A fitted model's guesses for materials that may not exist (not calculations):

With ML-r2SCAN with hybrid band edges, we obtain for an amorphous Zn₀.₆Al₀.₄O₀.₇₃N₀.₃₁/GaN stack (remark: a learned potential made the glass; this method failed a lab check) an electron barrier of 0.34 eV.
With ML-r2SCAN with hybrid band edges, we obtain for an amorphous P₀.₅Sc₀.₅O₁.₂₂N₀.₅₂/GaN stack (remark: a learned potential made the glass; this method failed a lab check) an electron barrier of 2.71 eV.